Surrogate-model predictions for real and hypothetical materials

[ML-HSE] BaSc2S4 (P2/m): predicted energy band gap = 2.14 eV